Surrogate-model predictions (not first-principles results).

At the ML-r²SCAN+rVV10 with HSE06 band edges level, a Pt3Sn(111) coating on Si-terminated La2SiO5(010) shows an Ec − EF at the interface of 2.92 eV.